Estimates, from a fitted model

For each compound: ML-estimated melting point [K]; ML-estimated bulk modulus [GPa]; ML-estimated Debye θ [K]; ML-estimated volume per atom [Å³/atom]; ML-estimated thermal conductivity [W m⁻¹ K⁻¹]
Ca2HgN2: 1516, 75, 330, 17.5, 4.90
TiBi: 1398, 72, 220, 24, 3.92
Rb3CeF6: 1191, 29.9, 220, 22, 1.12
Nb3Si2: 2726, 197, 520, 15.8, 24.6
Na3NdI6: 797, 13.0, 130, 40, 0.51
CeRh3Si: 1687, 150, 280, 16.3, 3.82
GaSn3: 495, 51, 190, 25, 32.8
HfPd2: 1975, 162, 230, 16.6, 19.8
CsB2: 1314, 35.9, 280, 22, 12.7
Tb26Ru8Si9: 1485, 74, 230, 24, 1.31
EuCdSiSe4: 1245, 39.6, 200, 27, 1.08
YRe2: 2670, 209, 260, 18.6, 13.7
ZrNiGe: 1888, 160, 440, 15.6, 6.7
SrPt12: 1977, 227, 240, 16.5, 34.7
Nb0.8Ta0.2Sb0.94 (Fm-3m, cubic): 1874, 127, 320, 21, 5.9
Rb3GdBr6: 977, 14.7, 130, 39, 0.72
Ho3MnGaSe7: 1464, 61, 230, 23, 0.92
PRhO4: 1306, 85, 490, 11.4, 12.2
KRbO (Fm-3m, cubic): 924, 30.6, 220, 23, 1.49
Fe8IrSe8: 1212, 50, 230, 18.2, 2.07
NdIr6: 2338, 233, 280, 16.9, 18.2
Cu2Ir: 1507, 207, 350, 12.6, 71
CIO: 454, 10.1, 150, 24, 2.51
SiNi4: 1494, 206, 420, 10.8, 26.2